| crystal | functional | remark | ΔE$_f$ [eV per atom] |
|---|---|---|---|
| amorphous Si51Y35Ti14 oxide | ML-r2SCAN | a learned potential made the glass | -3.26 |
| amorphous Se20Sb24Te5S51 | ML-r2SCAN+D3 | a learned potential made the glass | -0.08 |
| Se$_{0.61}$Te$_{0.23}$Ga$_{0.09}$As$_{0.07}$ glass | ML-r2SCAN+D3 | a learned potential made the glass | -0.07 |
| amorphous Ge7Si8Sb5Se80 | ML-r2SCAN+D3 | a learned potential made the glass | -0.12 |
| Se$_{0.5}$Sb$_{0.31}$Ge$_{0.19}$ glass | ML-r2SCAN+D3 | a learned potential made the glass | -0.12 |
| amorphous Ga17Ge5Se78 | ML-r2SCAN+D3 | a learned potential made the glass | -0.21 |
| As$_{0.56}$Ge$_{0.24}$S$_{0.2}$ glass | ML-r2SCAN+D3 | a learned potential made the glass | -0.01 |
| amorphous Al53As35Sc12 oxide | ML-r2SCAN | a learned potential made the glass | -2.78 |
| amorphous Sc41Y34Si14Al11 oxide | ML-r2SCAN | a learned potential made the glass | -3.47 |
| amorphous Ge27As19Sb25Se29 | ML-r2SCAN+D3 | a learned potential made the glass | -0.02 |
| Se$_{0.41}$Ge$_{0.35}$Sb$_{0.24}$ glass | ML-r2SCAN+D3 | a learned potential made the glass | -0.06 |
| S$_{0.9}$Sb$_{0.06}$As$_{0.04}$ glass | ML-r2SCAN+D3 | a learned potential made the glass | 0.02 |
| Ga$_{0.61}$S$_{0.18}$Te$_{0.12}$Se$_{0.09}$ glass | ML-r2SCAN+D3 | a learned potential made the glass | -0.40 |
| amorphous Sb68Y25Al7 oxynitride with 20% N | ML-r2SCAN | a learned potential made the glass | -1.93 |
| Te$_{0.4}$Ge$_{0.33}$Si$_{0.2}$Ga$_{0.07}$ glass | ML-r2SCAN+D3 | a learned potential made the glass | 0.03 |
| Si$_{0.96}$Al$_{0.04}$O$_x$ glass | ML-r2SCAN | a learned potential made the glass | -2.92 |